Approximate values: calculated results with some random noise added.

For reference, the approximate HSE06 + spin-orbit coupling hole barrier from the first layer into the second for In0.6875Al0.1875Ga0.125As/InP on InP(001) is 0.47 eV.
Using approximate HSE06, we find that the metastable transition level below conduction band (+2/+1) for As on Ge's site next to a vacancy of O in rutile GeO2 (P42/mnm) is 2.53 eV.
In approximate r2SCAN, the top of the highest hop in which the guest moves associated with the Te–vacancy pair moving on the Ge sublattice in diamond-cubic germanium (Fd-3m, q=-2) is about 0.14 eV.
In this work, the transition level below conduction band (-1/-2) for the C–Ta complex (C_S–Ta_W) in 2H-tungsten disulfide at the approximate HSE06 level is 0.8 eV.
For reference, the approximate r2SCAN segregation energy (from the interior of Si0.5Ge0.5) for thallium replacing germanium or silicon at the interface of Si0.5Ge0.5 grown on (001)-oriented germanium (0.78×10¹⁴/cm²) (remark: the alloy is an ordered stand-in) is about -0.1 eV.
Estimated transition level below conduction band (0/-1) for the F–Sc complex (F_C–Sc_Si) in 4H-silicon carbide (approximate HSE06): -0.1 eV.
